* vanadium pentoxide (Pnma, No. 62), vanadium-site Y (Y_V): an ML model of the study of a defect (r2SCAN+rVV10, against HSE06's band edges) (remark: further charges may be stable) ΔHf of the defect at EF = E_VBM + Eg/2 in its most favorable growth limit 3.63 eV
* ZnMg₅O₆ (C2/m, No. 12), O self-interstitial (Oᵢ), in the growth that favours it most: ML-r2SCAN with HSE06 band edges (remark: further charges may be stable) formation energy with the Fermi level at midgap 3.69 eV